{"formula": "Ba2 Cu1 F6", "sg": "Cmce", "case": "(001) surface", "xc": "ML-DFT (r2SCAN)", "surface energy [J/m²]": 0.51}
{"formula": "Mg1 Se3 Zn2", "sg": "Imm2", "case": "(310) surface", "xc": "ML-r2SCAN+rVV10", "surface energy [J/m²]": 0.60}
{"formula": "Be1 Hf2 N1", "sg": "R-3m", "case": "(11-26) surface", "xc": "ML-DFT (r2SCAN)", "surface energy [J/m²]": 1.93}
{"formula": "C4 N3 Zr8", "sg": "R-3m", "case": "(02-21) surface", "xc": "ML-DFT (r2SCAN)", "surface energy [J/m²]": 1.92}
{"formula": "Bi1 Rh1", "sg": "P63/mmc", "case": "(10-10) surface", "xc": "ML-DFT (r2SCAN)", "surface energy [J/m²]": 0.87}
{"formula": "Hf1 Rb1 S5", "sg": "P21/c", "case": "(100) surface", "xc": "ML-DFT (r2SCAN)", "surface energy [J/m²]": 0.15}
{"formula": "S5 Se1 Si3", "sg": "C2/m", "case": "(101) surface", "xc": "ML-DFT (r2SCAN)", "surface energy [J/m²]": 0.07}
{"formula": "RbCaHgBr5", "sg": "C2/c", "case": "(111) surface", "xc": "ML-r2SCAN+rVV10", "surface energy [J/m²]": 0.22}
{"formula": "In1 La1", "sg": "P4/mmm", "case": "(201) surface", "xc": "ML-DFT (r2SCAN)", "surface energy [J/m²]": 0.88}
{"formula": "Co4 In8 Ni14 Sn13", "sg": "P-42m", "case": "(100) surface", "xc": "ML-DFT (r2SCAN)", "surface energy [J/m²]": 1.14}
{"formula": "Ge1 N1 Th2", "sg": "P63/mmc", "case": "(10-12) surface", "xc": "ML-DFT (PBEsol)", "surface energy [J/m²]": 1.25}
{"formula": "Cl1 H1", "sg": "C2", "case": "(40-1) surface", "xc": "ML-r2SCAN+rVV10", "surface energy [J/m²]": 0.12}